Task: estimate the ML-r2SCAN+rVV10 result for monoclinic Sn₂Ba₄Cs₆H₆Se₃S₁₃ in P2₁, no. 4.
Answer: formation energy -1.2 eV per atom

Task: estimate the ML-r2SCAN+rVV10 result for triclinic SnScThRbCl₁₀ in P1̄, no. 2.
Answer: formation energy -2.2 eV per atom

Task: estimate the ML-r2SCAN result for rhombohedral SnRu₄Zr₂Ge in R3̄m, no. 166.
Answer: formation energy -0.6 eV per atom

Q: What does ML-r2SCAN give for Y5Th2Pt6 in Fm-3m?
A: The formation energy is -1.2 eV per atom.

Q: What does ML-r2SCAN give for cubic Au₂AgCuZnScMg₂ in F4̄3m, no. 216?
A: The formation energy is -0.4 eV per atom.

Task: estimate the ML-HSE06 result for triclinic W₄Nb₇Y₇O₄₁ in P1̄, no. 2.
Answer: formation energy -2.9 eV per atom

Task: estimate the ML-r2SCAN result for Ta2Mn9P12Ru6C9 in C2/c.
Answer: formation energy -0.3 eV per atom

Q: What does ML-r2SCAN give for monoclinic Pd₇MoTi₄Ta in C2/m, no. 12?
A: The formation energy is -0.4 eV per atom.

Q: What does ML-HSE06 give for Cu2WO5 in C2/m?
A: The formation energy is -1.4 eV per atom.

Task: estimate the ML-r2SCAN result for rhombohedral RbNaH₆N₈O₂₄ in R3, no. 146.
Answer: formation energy -0.6 eV per atom

Q: What does ML-r2SCAN give for tetragonal Ir₂ZrBr₃Cl₃ in I4̄2d, no. 122?
A: The formation energy is -1.0 eV per atom.

Q: What does ML-r2SCAN give for LaYIrO6 in P-31c?
A: The formation energy is -2.5 eV per atom.